Machine-learning estimates for known or invented materials.

Within ML-r2SCAN+rVV10, amorphous 81.7ZnO–18.3La2O3 (mol%) (remark: a learned potential made the glass) is found to have a dens. of 5.9 g/cc.
Ni3Y on amorphous SiO2 was studied in ML-r²SCAN (remark: a learned potential made the glass), where its unrelaxed work of adhesion equals 1.8 J/m².
amorphous 45.5HfO2–19.8Al2O3–34.7SiO2 (mol%) was studied in ML-r²SCAN (remark: a learned potential made the glass), where its static dielectric constant ε_0 equals 10.
cobalt aluminum carbide (CoAl2C2) in P63/mmc was studied in ML-HSE06 with spin-orbit coupling, where its predicted bandgap energy equals 0.0 eV.
Within ML-r2SCAN+rVV10, monolayer WSi2N4 on Ta(100) is found to have a rigid work of separation of 0.8 J/m².
the Mn-V-In-Fe compound Mn2V24In3Fe in P4/mmm was studied in ML-r²SCAN, where its predicted bandgap energy equals 0.0 eV.
Within ML-r²SCAN, the (311) surface plane of magnesium monosulfide in Fm-3m is found to have an ionization potential (IP) of 5.8 eV.
Within ML-HSE, N8H12Br2O in P41212 is found to have a predicted bandgap energy of 5.4 eV.
the 1L WSi2N4/1T-TaS2 interface was studied in ML-r2SCAN+rVV10, where its rigid work of separation equals 0.3 J/m².
La3CrTi3O12 in P1 (at 300 K) was studied in ML-r2SCAN+U, where its lattice contribution to thermal conductivity in the isotopically pure limit equals 4 W m⁻¹ K⁻¹.
Within ML-r2SCAN and r2SCAN+rVV10, potassium chloropalladite in P4/mmm is found to have an ε_∞ of 2.8.
Within ML-r²SCAN, Na2In5Ga4Cu3Mo2Pd2 in R3 is found to have a plasma frequency ω_p of 2.9 eV.